{"formula": "TiRhIrAl", "sg": "F4̄3m", "xc": "ML-r2SCAN", "current spin polarization [%]": 55}